Approximate values from a learned model for known or invented materials (not first-principles results).

We ran ML-r2SCAN on largely disordered Zr$_3$Ba on an a-Al$_2$O$_3$ substrate (remark: a learned potential made the glass) and found that its unrelaxed work of separation is 3.44 J/m^2.

When largely disordered Hf$_3$Ir on an a-HfSiO$_4$ substrate, interfacial oxygen 2 nm⁻² is calculated with ML-r2SCAN (remark: a learned potential made the glass), the unrelaxed work of separation is 3.11 J/m^2.

We ran ML-r2SCAN on NiTi on an a-ZrO$_2$ substrate, interfacial oxygen 2 nm⁻² (remark: a learned potential made the glass) and found that its unrelaxed work of separation is 4.00 J/m^2.

We ran ML-r2SCAN on Au$_3$La on an a-HfO$_2$ substrate (remark: a learned potential made the glass) and found that its unrelaxed work of separation is 2.15 J/m^2.